Predictions of a model fitted to DFT for materials that may not exist

amorphous Nb$_{0.26}$Ge$_{0.37}$Se$_{0.37}$ by ML-r2SCAN+rVV10 (remark: a learned potential made the glass) => ρ 5.57 g/cm3
amorphous Al$_{0.54}$Hf$_{0.38}$Y$_{0.05}$Sr$_{0.03}$O$_{1.68}$ by ML-r2SCAN+rVV10 (remark: a learned potential made the glass) => ρ 6.14 g/cm3
amorphous Hf$_{0.6}$Si$_{0.2}$Sc$_{0.16}$Ta$_{0.04}$O$_{1.94}$ by ML-r2SCAN+rVV10 (remark: a learned potential made the glass) => ρ 7.19 g/cm3
amorphous Al92Ge4La4 oxide by ML-r2SCAN+rVV10 (remark: a learned potential made the glass) => ρ 3.45 g/cm3
amorphous Sn$_{0.7}$Si$_{0.18}$Zn$_{0.12}$O$_{1.88}$ by ML-r2SCAN+rVV10 (remark: a learned potential made the glass) => ρ 5.72 g/cm3
amorphous Ta$_{0.89}$Ge$_{0.11}$O$_{2.45}$ by ML-r2SCAN+rVV10 (remark: a learned potential made the glass) => ρ 7.12 g/cm3
amorphous In$_{0.8}$Ta$_{0.2}$O$_{1.7}$ by ML-r2SCAN+rVV10 (remark: a learned potential made the glass) => ρ 7.26 g/cm3
amorphous Zr$_{0.82}$P$_{0.18}$O$_{2.09}$ by ML-r2SCAN+rVV10 (remark: a learned potential made the glass) => ρ 4.89 g/cm3
amorphous silicon aluminum zirconium oxynitride (Al/(Si+Al+Zr) = 0.25, Zr/(Si+Al+Zr) = 0.18, N/(N+O) = 0.1) by ML-r2SCAN+rVV10 (remark: a learned potential made the glass) => ρ 3.07 g/cm3
amorphous magnesium zinc oxynitride (Zn/(Mg+Zn) = 0.45, N/(N+O) = 0.54) by ML-r2SCAN+rVV10 (remark: a learned potential made the glass) => ρ 3.97 g/cm3
amorphous Pb$_{0.46}$Ta$_{0.43}$Hf$_{0.11}$O$_{1.75}$ by ML-r2SCAN+rVV10 (remark: a learned potential made the glass) => ρ 8.24 g/cm3
amorphous Ga$_{0.23}$Sn$_{0.21}$Te$_{0.43}$S$_{0.13}$ by ML-r2SCAN+rVV10 (remark: a learned potential made the glass) => ρ 5.34 g/cm3